- CrVTiO₅ (space group C2/c, #15): ML-HSE06 estimated minimum direct energy gap 2.34 eV